Approximate values from a learned model for real and hypothetical materials.

ML-r2SCAN run on Co4ClAl5 (P4/mmm) finished: elastic constant (C13) = 55 GPa